BaHf0.25Ti0.75O3/PbHf0.75Ti0.25O3 on K0.5Na0.5NbO3(001) by an ML model of a dielectric-dependent hybrid+SOC (remark: this method failed a lab check) -> valence band discontinuity ΔE_v (positive if higher in BaHf₀.₂₅Ti₀.₇₅O₃) -0.98 eV
La0.5Y0.5Ga0.25Sc0.75O3/La0.5Y0.5ScO3 on YScO3(001) by an ML model of a dielectric-dependent hybrid+SOC (remark: this method failed a lab check) -> valence band discontinuity ΔE_v (positive if higher in La₀.₅Y₀.₅Ga₀.₂₅Sc₀.₇₅O₃) -0.05 eV
interface of β-(In₀.₁₂₅Ga₀.₈₇₅)₂O₃ with β-Al₀.₇₅In₀.₅Ga₀.₇₅O₃, (010) orientation, at the in-plane lattice constant of β-Al₀.₅Ga₁.₅O₃ by an ML model of a dielectric-dependent hybrid+SOC (remark: this method failed a lab check) -> valence band discontinuity ΔE_v (positive if higher in β-In₀.₂₅Ga₁.₇₅O₃) -0.09 eV
KNbO3/SrZrO3 on LaAl0.5In0.5O3(001) by an ML model of a dielectric-dependent hybrid+SOC (remark: this method failed a lab check) -> valence band discontinuity ΔE_v (positive if higher in KNbO₃) 0.47 eV
interface of β-Al₁.₂₅In₀.₂₅Ga₀.₅O₃ with β-(Al₀.₂₅Ga₀.₇₅)₂O₃, (001) orientation, at the in-plane lattice constant of β-Al₀.₂₅In₀.₂₅Ga₁.₅O₃ by an ML model of a dielectric-dependent hybrid+SOC (remark: this method failed a lab check) -> valence band discontinuity ΔE_v (positive if higher in β-Al₁.₂₅In₀.₂₅Ga₀.₅O₃) -0.25 eV
Ca0.5Pb0.5SnO3/LaAl0.5In0.5O3 on La0.5Bi0.5ScO3(001) by an ML model of a dielectric-dependent hybrid+SOC (remark: this method failed a lab check) -> valence band discontinuity ΔE_v (positive if higher in Ca₀.₅Pb₀.₅SnO₃) 0.74 eV
interface of β-(Al₀.₂₅Ga₀.₇₅)₂O₃ with β-Al₁.₂₅In₀.₂₅Ga₀.₅O₃, (001) orientation, at the in-plane lattice constant of β-Al₁.₂₅Ga₀.₇₅O₃ by an ML model of a dielectric-dependent hybrid+SOC (remark: this method failed a lab check) -> valence band discontinuity ΔE_v (positive if higher in β-Al₀.₅Ga₁.₅O₃) 0.16 eV
interface of La₀.₅Bi₀.₅Al₀.₇₅In₀.₂₅O₃ with K₀.₅Ag₀.₅SbO₃, (001) orientation, at the in-plane lattice constant of SrTiO₃ by an ML model of a dielectric-dependent hybrid+SOC (remark: this method failed a lab check) -> valence band discontinuity ΔE_v (positive if higher in La₀.₅Bi₀.₅Al₀.₇₅In₀.₂₅O₃) 0.00 eV